Machine-learning estimates, not calculations

When Pb(001) on Ta2B(101) (CuAl2 structure) is calculated with ML-predicted r2SCAN+rVV10 (remark: this method has passed no lab check, and failed one on pairs that react), the interfacial cleavage energy is 2.22 J/m². When P21/m HfTe3(001) on P3m1 CuScS2(11-20) is calculated with ML-predicted r2SCAN+rVV10 (remark: this method failed a lab check: work of separation), the work of separation (WoS) is 0.4 J/m². When a hexagonal Ta₅N₆ (0001)/C15 YNi₂ (111) junction is calculated with ML-predicted r2SCAN+rVV10, the work of separation (WoS) is 4.66 J/m². We ran ML-predicted r2SCAN+rVV10 on a tetragonal CuAlS₂ (101)/tetragonal AlInAs₂ (112) [zincblende (110)] junction and found that its work of separation (WoS) is 0.8 J/m². When an α-V₃S (110)/cubic Ag₂O (100) junction is calculated with ML-predicted r2SCAN+rVV10 (remark: this method failed a lab check: work of separation), the work of separation (WoS) is 3.76 J/m². When a tetragonal W₅Si₃ (110)/half-Heusler LiZnN (110) junction is calculated with ML-predicted r2SCAN+rVV10 (remark: this method failed a lab check: work of separation), the work of separation (WoS) is 2.83 J/m². When a B2 HoRh (110)/cubic ZrIr₃ (111) junction is calculated with ML-predicted r2SCAN+rVV10, the work of separation (WoS) is 3.79 J/m². When a zinc-blende BeTe (110)/monoclinic Ta₂O₅ (100) junction is calculated with ML-predicted r2SCAN+rVV10, the work of separation (WoS) is 0.6 J/m². When a hexagonal ScTe (10-11)/hexagonal NbN (10-10) junction is calculated with ML-predicted r2SCAN+rVV10, the work of separation (WoS) is 2.17 J/m². We ran ML-predicted r2SCAN+rVV10 on Ce (001)/rock salt-type LiCl (110) (remark: this method failed a lab check: a work of adhesion's change between two substrates) and found that its interfacial cleavage energy is 0.6 J/m². When a wolframite InNbO₄ (010)/rhombohedral MgPdF₆ (01-12) junction is calculated with ML-predicted r2SCAN+rVV10, the work of separation (WoS) is 0.83 J/m². When a rhombohedral Ga₂O₃ (0001)/zinc-blende ZnTe (111)A junction is calculated with ML-predicted r2SCAN+rVV10, the work of separation (WoS) is 0.61 J/m².